A fitted model's guesses for known or invented materials:

Formula & Space group & Functional & Result \\
\hline
Ba$_{4}$Sn$_{3}$SiN$_{8}$ & P3m1 & ML-r2SCAN shifted to the HSE06 gap & refractive index in the long-wavelength limit 2.41 \\
KPrNiS$_{3}$ & Cmcm & ML-r2SCAN shifted to the HSE06 gap & photon energy at which the direct absorption coefficient reaches 1 μm⁻¹ 2.25 eV \\
silicon(100)/beryllium fluoride (10$\bar{1}$1) stack & - & ML-r2SCAN+rVV10 with HSE06 band edges & conduction band lineup (film measured from the substrate) -2.89 eV \\
Na$_{5}$Cu$_{15}$Te$_{16}$ & P$\bar{4}$2c & ML-r²SCAN & smallest principal value of unscreened ħω_p 1.52 eV \\
BaYb$_{7}$Ag$_{2}$Pd$_{24}$ & I$\bar{4}$2m & ML-r²SCAN & unscreened plasma energy of the conduction electrons 2.37 eV \\
Y2Pd4AlSn3 & P-4m2 & ML-r²SCAN & stiffness coefficient c$_{12}$ 76 GPa \\
Nb$_{6}$KPt$_{5}$ & Immm & ML-r²SCAN & Poisson's ratio 0.294 \\
Ba$_{7}$YF$_{17}$ & F$\bar{4}$3m & ML-HSE06 & estimated E$_{g}$^dir 8.51 eV \\